Estimated by a model fitted to DFT

zinc telluride (space group F-43m), vacant Zn site next to a substitutional Si impurity at the Zn site; ML-HSE06; pairing energy (positive = bound) for neutral defects: 3.14 eV
cuprite cuprous oxide, migration of the Pd interstitial, 1+ charge state; ML-estimated HSE06; migration barrier: 0.54 eV
zincblende gallium antimonide, migration of the Br interstitial, 1- charge state; ML-estimated r2SCAN; migration barrier: 1 eV
orthorhombic disilicon dinitride oxide, migration of the Co interstitial, 2+ charge state; ML-estimated r2SCAN; migration barrier: 0.39 eV
4H-silicon carbide, Va_Si-mediated In_Si diffusion, neutral charge state; surrogate r2SCAN; migration barrier: 5.74 eV
rhombohedral LaAlO3 (space group R-3c), C on O's site next to a vacancy of Al; ML-predicted HSE06; pairing energy (positive = bound) for neutral defects: 7.98 eV
ordered Hf0.5Zr0.5O2 (space group Pc), substitutional Re impurity at the Zr site next to a substitutional B impurity at the Zr site, chemically ordered alloy; estimated HSE06; pairing energy (positive = bound) for (B_Zr-Re_Zr)^{5-} formed from B_Zr^{2-} + Re_Zr^{3-}: -0.16 eV
cubic yttrium oxide, interstitial Fe next to a substitutional C impurity at the Y site; surrogate HSE06; pairing energy (positive = bound) for neutral defects: 2.4 eV
rutile TiO2 (space group P42/mnm), Br on O's site next to interstitial Co; surrogate HSE06; pairing energy (positive = bound) for (Br_O-Co_i)^{3+} formed from Br_O^{+} + Co_i^{2+}: -0.1 eV
ferroelectric orthorhombic hafnium oxide, substitutional Ti impurity at the Hf site next to a Hf-on-O antisite defect; ML-HSE06 (remark: shallow levels aren't counted); (3-/2-) defect level below the bottom of the conduction band: 0.63 eV
wurtzite BeO (space group P63mc), Cd on Be's site next to interstitial Cr; estimated HSE06; pairing energy (positive = bound) for Fermi level at the conduction band minimum: -0.03 eV
β-gallium oxide, migration of the As interstitial, 1- charge state; ML-estimated r2SCAN; migration barrier: 0.43 eV